formula, space group, case, theory, remark, result
Pb2PaVO6, "P21/c, #14", -, ML-r2SCAN shifted to the HSE06 gap, -, photon energy at which the direct absorption coefficient reaches 10 μm⁻¹ 4.2 eV
Na3Y2V3O12, "Ia-3d, #230", neutral point defect v_O, ML-r2SCAN+U, -, change in total supercell magnetisation on introducing a vacancy 1.02 Bohr magnetons
V2MoCr, "F-43m, #216", -, ML-r²SCAN, -, visible transmittance T_vis at a film thickness of 10 nm 13 %
film of Zr(0001) on Mo-terminated Mo3Si(110), -, -, ML-r2SCAN+rVV10, this method failed a lab check, contact angle θ 0 degrees